Estimates, from a fitted model

For each compound: ML-estimated elastic constant C44 [GPa]; ML-estimated Young modulus [GPa]; ML-estimated Debye temperature [K]; ML-estimated atomic volume [Å³]; ML-estimated thermal conductivity κ [W/(m K)]
rubidium hexabromoplatinate: 8.4 18 124 31.6 0.65
Pd0.9306O0.0594Te0.21Bi0.8: 21.7 60 153 21.5 13.2
PbZn0.48Nb0.52O3: 58 120 297 13.27 1.34
TlPdF3: 20.0 49 209 15.95 2.26
hafnium monoxide: 139 310 419 12.10 12.6
AgTe2: 14.9 43 167 27.2 6.6
MnTaF6: 19.4 31 227 15.81 1.94
ErNi2CO2 (I4/mmm): 44.5 180 378 11.24 13.4
Mn3Sb6.2Te0.8: 31.6 79 227 24.0 3.47
Ti3.62Hf1.38Si3: 106 250 472 16.22 20.6
SrLiF3: 50 110 470 11.68 3.51
Ir3Ge: 101 280 276 14.14 6.0
Ti0.59V0.41: 38.7 80 281 15.98 13.1
Mn2.43Fe0.47Ca0.12Al1.9602B0.0198Si3O12: 95 230 725 9.83 4.20
ordered Ba0.5Ca0.5Cl2: 9.6 35 229 28.7 1.23
InAu: 32.0 62 155 21.0 63
Y0.85Pr0.15EuV2O8: 48.6 130 409 13.83 4.76
Cu0.99Au0.01: 76 130 339 11.82 370
Cr2.925Ca0.081Mg0.069Al1.9Si2.94Ge0.06O12: 102 270 775 9.64 4.34
Ca3P2F16: 16.8 41 327 13.66 1.93
Fe2.1Ti0.9O4: 45.5 130 477 11.10 3.31
Co3Al2(GeO4)3 (Ia-3d): 95 230 622 9.95 4.49
SrGd3CN5: 37.3 120 330 15.27 2.73
As0.75Sb0.25I3 (R-3): 7.9 17 111 40.8 0.474